Machine-learning estimates, not calculations

P63/mmc Hf(0001) on P-3m1 MgBr2(0001)
functional: ML-r2SCAN+rVV10
remark: this method failed a lab check: work of separation
interface separation energy: 0.29 J m-2